Surrogate-model predictions

Within surrogate DFT-HSE06, a defect pair of substitutional Si on the Ga site and interstitial vanadium in wurtzite gallium nitride is found to have an association energy (isolated defects minus complex) for Si<sub>Ga</sub><sup>+</sup> + vanadium<sub>i</sub><sup>2+</sup> -> (Si<sub>Ga</sub>–vanadium<sub>i</sub>)<sup>3+</sup> of -0.9 eV.

A nearest-neighbor pair of a Cr atom at an interstitial site and W at a Ga site in β-Ga2O3 was studied in estimated HSE06, where its binding energy (positive if they attract) (Fermi level at mid-gap) equals -0.95 eV.